Machine-learning estimates for known or invented materials:

When Y and Pt on each other's sites in PtY [P63/mmc] (charge: 0) is calculated with ML-DFT-r2SCAN, the formation energy of a pair of neighbouring anti-site defects is 4.47 eV.
We ran ML-r2SCAN+rVV10 on a single Ag ↔ As site swap in Ba₄Ag₄Ge₂As₉ [Pbam, orthorhombic] (charge: 0) and found that its formation energy of a pair of neighbouring anti-site defects is 1.11 eV.
When a single Y ↔ Sn site swap in Y₅Sn₂Te₅ [I4/mmm, tetragonal] (charge: 0) is calculated with ML-DFT-r2SCAN, the formation energy of a pair of neighbouring anti-site defects is 2.86 eV.
We ran ML-DFT-r2SCAN on a single Co ↔ Ge site swap in cobalt monogermanide (CoGe) [C2/m, monoclinic] (charge: 0) and found that its formation energy of a pair of neighbouring anti-site defects is 1.96 eV.